{"formula": "NaRh3Ge2", "sg": "P6/mmm", "case": "(20-21) surface", "xc": "ML-r²SCAN", "work function [eV]": 4.4}
{"formula": "In2GaSe", "sg": "I41/amd", "case": "(100) surface", "xc": "ML-r2SCAN+rVV10", "work function [eV]": 4.2}